# Surrogate-model predictions (not calculations)

ML-r2SCAN run on Nb2Mo3Au4 intermetallic [Pnma, orthorhombic] finished: magnetization M = 0.000 Bohr magnetons per atom